Machine-learning estimates, not calculations

## corundum (Al2O3), C_Al-Cu_i pair
ML-estimated HSE06 results
remark: shallow levels aren't counted
+4/+3 transition level relative to the CBM (downward): 7.6 eV

## germanium, As_Ge-Na_i complex
ML-predicted HSE06 results
remark: shallow levels aren't counted
position of the +2/0 level above the VBM: 0.54 eV

## monoclinic ZrO2, O atom occupying a Zr site beside a Na_Zr substitution
ML-HSE06 results
remark: shallow levels aren't counted
transition level above valence band (+1/0): 1.1 eV

## cubic ZnS, Sn atom occupying a Zn site paired with a N_i interstitial
ML-HSE06 results
remark: shallow levels aren't counted
+2/+1 charge-state transition energy above the VBM: 0.17 eV

## wurtzite ZnO, Li_Zn substitutional defect directly beside C on the O sublattice
surrogate HSE06 results
binding energy of the +1 complex: 1.73 eV

## α-quartz SiO2 (space group P3221), C on Si's site next to interstitial Fe
ML-predicted HSE06 results
binding energy (positive if they attract) (between neutral defects): 0.87 eV

## zinc-blende GaSb (space group F-43m), Be_Ga-Cr_i complex
ML-estimated HSE06 results
remark: shallow levels aren't counted
+1/0 level relative to the VBM: 0.25 eV

## cubic Sc2O3 (space group Ia-3), La on the Sc site paired with Sn at a Sc site
ML-HSE06 results
reaction energy gain for La_Sc(0) + Sn_Sc(+1) → La_Sc–Sn_Sc(+1): 0.14 eV

## bixbyite Y2O3, nearest-neighbor pair of a Co interstitial and a Nb atom occupying an Y site
ML-predicted HSE06 results
binding energy (positive if they attract) (Nb_Y(0) + Co_i(-1) → Nb_Y–Co_i(-1)): 0.63 eV

## bixbyite In2O3 (space group Ia-3), nearest-neighbour pair of one N atom in place of a host O atom and a single Na atom replacing In
estimated HSE06 results
equilibrium binding energy at the host's own trapped hole's level: 3.51 eV

## beta-Si3N4 (space group P63/m), Si substituting for N directly beside the Mn_i defect
ML-estimated HSE06 results
remark: shallow levels aren't counted
thermodynamic +1/0 level above the valence band: 2.75 eV

## β-Ga2O3, Ca_Ga substitution paired with an O vacancy
ML-HSE06 results
neutral-state association energy: 2.38 eV

## SiC (space group F-43m), Ni_i in charge state +2, 3C
surrogate r2SCAN results
rate-limiting migration barrier: 2.75 eV

## wurtzite GaN, interstitial Be next to interstitial Cl
estimated HSE06 results
stabilization energy of the pair in Be_i(+2) + Cl_i(-1) → Be_i–Cl_i(+1): 1.6 eV

## LaAlO3 (space group R-3c), migration of interstitial Hf, rhombohedral, charge +4
estimated r2SCAN results
energy barrier for diffusion (excluding formation): 2.99 eV

## Y3Al5O12, interstitial As atom in the -1 charge state, garnet
surrogate HSE06 results
long-range migration barrier: 0.71 eV

## monoclinic HfO2 (space group P21/c), nearest-neighbour configuration of the S-on-O substitution and the Li-on-Hf substitution
surrogate HSE06 results
remark: shallow levels aren't counted
transition level above valence band (+5/+3): 1.23 eV

## SnO (space group P4/nmm), N in interstitial configuration in the +1 charge state, tetragonal
ML-estimated r2SCAN results
diffusion barrier: 1.2 eV

## orthorhombic Si2N2O, indium atom occupying a silicon site next to a phosphorus atom occupying a nitrogen site
ML-estimated HSE06 results
remark: shallow levels aren't counted
transition level above valence band (+1/0): 1.54 eV

## LiTaO3 (space group R3c), Au interstitial [+2], rhombohedral
surrogate r2SCAN results
rate-limiting migration barrier: 1.43 eV

## zinc-blende GaAs (space group F-43m), F_As-Sn_Ga complex
ML-predicted HSE06 results
binding energy (positive if they attract) (Fermi level at the conduction band's bottom): 1.49 eV

## crystalline InGaZnO4, with Ga and Zn ordered in rows, N on O's site next to Ti on In's site
estimated HSE06 results
remark: shallow levels aren't counted
transition level above valence band (+1/0): 1.44 eV

## silicon, nearest-neighbour pair of one Na atom in an interstitial position and the Bi-on-Si substitution
ML-HSE06 results
pair binding energy for a Fermi level at the conduction band's bottom: 0.18 eV

## zinc-blende CdTe, +2 state of Cu(i)
ML-r2SCAN results
migration barrier: 0.42 eV